Neural-network predictions

When LaSc0.5In0.5O3/KNb0.25Sb0.75O3 on SrTiO3(001) is calculated with an ML model of a dielectric-dependent hybrid+SOC (remark: this method failed a lab check), the hole barrier from the first layer into the second is 0.6 eV. When the interface of SrHfxTi1−xO3 (x = 0.75) with Na0.5Ag0.5Nb0.25Sb0.75O3 grown on KTa0.5Sb0.5O3(001) is calculated with an ML model of a dielectric-dependent hybrid+SOC (remark: this method failed a lab check), the hole barrier from the first layer into the second is -0.5 eV. When the interface of NaTaO3 with PbGeO3 grown on SrSnO3(001) is calculated with an ML model of a dielectric-dependent hybrid+SOC (remark: this method failed a lab check), the hole barrier from the first layer into the second is -0.9 eV. We ran an ML model of a dielectric-dependent hybrid+SOC on the interface of SrxCa1−xTiO3 (x = 0.5) with BiAlxSc1−xO3 (x = 0.25) grown on PrScO3(001) (remark: this method failed a lab check) and found that its hole barrier from the first layer into the second is -0.6 eV.